Approximate values from a learned model for real and hypothetical materials.

amorphous Y2O3 on 3C-SiC
functional: ML-r²SCAN with hybrid band edges
remark: a learned potential made the glass; this method failed a lab check
electron barrier: 2.61 eV

interface between Dy2Zn2O5 and gallium arsenide
functional: ML-r²SCAN with hybrid band edges, after melting in r²SCAN
remark: this method failed a lab check; 4f levels left out
electron barrier: 0.72 eV

interface between GaO1.29N0.14 and gallium nitride
functional: ML-r²SCAN with hybrid band edges
remark: a learned potential made the glass; this method failed a lab check
electron barrier: 0.27 eV

amorphous Si0.8Nb0.2O2.1 on Ga2AsP
functional: ML-r²SCAN with hybrid band edges
remark: a learned potential made the glass; this method failed a lab check
electron barrier: 1.70 eV